Learned estimates of DFT results for possibly hypothetical materials (not simulated directly).

Q: What does ML-r²SCAN give for Li2MgIr (#215)?
A: The ratio of absorption cross-section to particle volume for a small sphere suspended in water at wavelengths of 400 to 700 nm is 20.0 μm²/μm³.

Task: estimate the ML-r²SCAN result for La2Au4ZnGe3 (#115).
Answer: ratio of absorption cross-section to particle volume for a small sphere suspended in water at wavelengths of 400 to 700 nm 16.2 μm²/μm³

Q: What does ML-r²SCAN give for Sc2ZnHfP4 (#10)?
A: The ratio of absorption cross-section to particle volume for a small sphere suspended in water at wavelengths of 400 to 700 nm is 12.8 μm²/μm³.

Task: estimate the ML-r²SCAN result for La3Ga2GeIr4 (P21/m).
Answer: ratio of absorption cross-section to particle volume for a small sphere suspended in water at wavelengths of 400 to 700 nm 13.3 μm²/μm³